Formula & Symmetry & System & Functional & Result \\
\hline
Ca2La3Ru & Immm & - & ML-r2SCAN & transverse sound velocity 1.67 km s⁻¹ \\
orthorhombic ThSnO4 & Cmmm & - & ML-r²SCAN+U & Young's modulus E 193 GPa \\
orthorhombic Mg4Mn3S10 & Pmmn & - & ML-r²SCAN+U & average elastic wave velocity v_m 3.42 km s⁻¹ \\
monoclinic K2BeP2SeO8 & P21 & - & ML-r²SCAN+rVV10 & vibrational Helmholtz energy A_vib at 600 K -28 meV atom⁻¹ \\
tetragonal Ba2Sr3CdSi6N12 & P4mm & - & ML-r2SCAN & ionic permittivity 8.9 \\
monoclinic Ru15Zn2Al & C2/m & - & ML-r2SCAN & DOS at the Fermi level 0.75 per eV per atom \\
orthorhombic Ca2PN3 & Cmcm & - & ML-r2SCAN & effective hole mass along the crystallographic c axis 0.85 m0 \\
orthorhombic AgYS2 & Pnma & neutral S monovacancy (V(S)) & ML-r²SCAN+rVV10 & vacancy-induced change in total magnetic moment -0.003 μB \\
trigonal SrFe6Te3O19 & P3 & - & ML-r²SCAN+U & average elastic wave velocity v_m 3.91 km s⁻¹ \\
Ir5CuGa4 & P4/mmm & - & ML-r2SCAN & T_D 336 K \\
tetragonal ScBeGa4Si2Pt17 & P4mm & - & ML-r2SCAN & R_min at the reflectivity dip 55.6 % \\
orthorhombic ZrNiGaCu & Pmmm & - & ML-r2SCAN & V/N 14.5 Å³ per atom \\
hexagonal MnNi3Ga2 & P63/mmc & - & ML-r2SCAN & cohesive energy per atom with spin-orbit coupling (SOC) 4.09 eV atom⁻¹ \\
rhombohedral FrPaBr6 & R-3m & - & ML-HSE06 & predicted smallest direct gap including spin–orbit coupling (SOC) 3.05 eV \\
KCu2Sb3 & I4/mmm & - & ML-r²SCAN+rVV10 & DOS at E_F with SOC 0.342 per eV per atom \\
orthorhombic Nb2Cr4Au5 & Ibam & - & ML-r2SCAN & largest magnetic moment from the spin density integrated over an atomic sphere 3.10 μB \\